Surrogate-model predictions

Compound  Symmetry  Case  Functional  Remark  Result
4H-SiC  P63mc  P on C's site next to Ti on C's site  ML-estimated HSE06  -  pairing energy (energy released on pairing) for P_C⁺¹ + Ti_C⁰ -> (P_C-Ti_C)⁺¹ 0.01 eV
α-quartz SiO₂  -  Oᵢ–Siᵢ pair  ML-HSE06  -  pairing energy (energy released on pairing) for Oᵢ⁻¹ + Siᵢ⁰ -> (Oᵢ-Siᵢ)⁻¹ 4.03 eV
w-AlN  -  Nb_Al–Hᵢ pair  ML-estimated HSE06  shallow levels aren't counted  transition level ε(+3/+1) measured from the VBM 1.62 eV
monoclinic Ga₂O₃  -  Zn_Ga–Cᵢ pair  ML-predicted HSE06  -  pairing energy (energy released on pairing) for Zn_Ga⁻¹ + Cᵢ⁰ -> (Zn_Ga-Cᵢ)⁻¹ 0.32 eV
diamond cubic Si  No. 227  Ag_Si–Ti_Si pair  surrogate HSE06  shallow levels aren't counted  transition level ε(+1/0) measured from the VBM 0.18 eV
monoclinic ZrO2  P21/c  Ba on Zr's site next to Sc on Zr's site  ML-predicted HSE06  shallow levels aren't counted  transition level ε(0/-1) measured from the VBM 0.91 eV
alpha-quartz GeO₂  No. 152  Cu_Ge–v_O pair  ML-predicted HSE06  -  pairing energy (energy released on pairing) for Cu_Ge⁻³ + v_O⁰ -> (Cu_Ge-v_O)⁻³ 1.17 eV
monoclinic HfO₂  No. 14  Fᵢ–Feᵢ pair  surrogate HSE06  shallow levels aren't counted  transition level ε(+2/+1) measured from the VBM 2.05 eV
cubic MgO  No. 225  Cl_O–Kᵢ pair  surrogate HSE06  -  pairing energy (energy released on pairing) for neutral pair from neutral constituents -0.11 eV
bixbyite In₂O₃  -  As_O–F_O pair  ML-HSE06  -  pairing energy (energy released on pairing) for n-type limit, EF = Ec 0.64 eV
cubic Y₂O₃  No. 206  Hᵢ–Niᵢ pair  ML-estimated HSE06  shallow levels aren't counted  transition level ε(0/-1) measured from the VBM 3.65 eV
θ-Al₂O₃  -  N_O–W_Al pair  estimated HSE06  shallow levels aren't counted  transition level ε(0/-1) measured from the VBM 5.52 eV
beta-Si₃N₄  -  Nb_Si–v_N pair  ML-estimated HSE06  shallow levels aren't counted  transition level ε(+2/+1) measured from the VBM 1.41 eV
zinc blende InP  No. 216  diffusion of interstitial W, net charge 0  ML-estimated r²SCAN  -  migration barrier 1.11 eV
cubic diamond (C)  -  vanadium at a substitutional site neighboring interstitial C  ML-predicted HSE06  shallow levels aren't counted  transition level ε(0/-1) measured down from the CBM 1.92 eV
wurtzite GaN  No. 186  Beᵢ–Gaᵢ pair  ML-predicted HSE06  -  pairing energy (energy released on pairing) for Beᵢ⁺² + Gaᵢ⁺¹ -> (Beᵢ-Gaᵢ)⁺³ -0.6 eV
tungstenite (WS₂)  No. 194  Ga_W–Ni_W pair  ML-estimated HSE06  -  pairing energy (energy released on pairing) for neutral pair from neutral constituents 0.33 eV